ML estimates for known or invented materials

[ML-r2SCAN+rVV10] Na2RhSbSe4 [P2/m]: valence-band hole effective mass = 0.86 m0
[ML-r2SCAN] MgHf₃O₄F₆ [Fm3̄m, cubic]: valence-band hole effective mass = 2.43 m0
[ML-r2SCAN] BaScSiWN₅ [P6₃, hexagonal]: valence-band hole effective mass = 1.77 m0
[ML-r2SCAN+rVV10] MgGe₄Te₅ [C2/c, monoclinic]: valence-band hole effective mass = 0.164 m0
[ML-r2SCAN+rVV10] C₃₀H₃₀Gd₂As₂O₁₆ [P1̄, triclinic]: valence-band hole effective mass = 12.1 m0
[ML-r2SCAN] CuIn₃ZnF₁₀ [R3̄, rhombohedral]: valence-band hole effective mass = 13.4 m0
[ML-r2SCAN+U] Cs4MoF7 [C2/m]: valence-band hole effective mass = 38 m0
[ML-r2SCAN] SnCrLiS₄ [Imma, orthorhombic]: valence-band hole effective mass = 1.71 m0
[ML-r2SCAN+rVV10] InMgCsCl₆ [P312, trigonal]: valence-band hole effective mass = 11.2 m0
[ML-r2SCAN+rVV10] Ag₃P₁₁ [Cm, monoclinic]: valence-band hole effective mass = 0.47 m0
[ML-r2SCAN+rVV10] NbAgCs₂Se₄ [Fddd, orthorhombic]: valence-band hole effective mass = 1.75 m0
[ML-r2SCAN+U] U₃Ba₂O₁₁ [Cm, monoclinic]: valence-band hole effective mass = 4.4 m0
[ML-r2SCAN] Cu₄Cd₂Si₂Te₅S₃ [Fmm2, orthorhombic]: valence-band hole effective mass = 0.55 m0
[ML-r2SCAN] DyGdO₃ [R3̄c, rhombohedral]: valence-band hole effective mass = 1.35 m0
[ML-r2SCAN+U] AgMnF₄·H₂O [Pnma, orthorhombic]: valence-band hole effective mass = 6.3 m0
[ML-HSE06 with spin-orbit coupling where it matters, averaged at 300 K, over all directions] CuInSeS [Cc], carriers: holes: ⟨mh*⟩ (HSE06) = 0.73 m0
[ML-r2SCAN+rVV10] SbO₂F₂ [C2/m, monoclinic]: valence-band hole effective mass = 12.9 m0
[ML-r2SCAN] InFe₃O₆ [Cmc2₁, orthorhombic]: valence-band hole effective mass = 3.13 m0
[ML-r2SCAN] Er2Te2Mo2SO14 [C2/c]: valence-band hole effective mass = 8.0 m0
[ML-r2SCAN+rVV10] HgCsI₃ [P2₁/c, monoclinic]: valence-band hole effective mass = 1.57 m0
[ML-r2SCAN+rVV10] V₂₀F₁₉NO₄Se [P1, triclinic]: valence-band hole effective mass = 18.6 m0
[ML-r2SCAN+rVV10] C13H9MnNO5 [Imma]: valence-band hole effective mass = 19.0 m0
[ML-r2SCAN+rVV10] TlGaCl5 [P-1]: valence-band hole effective mass = 5.8 m0
[ML-r2SCAN+rVV10] Mg4MnTe4Se [I-4]: valence-band hole effective mass = 2.31 m0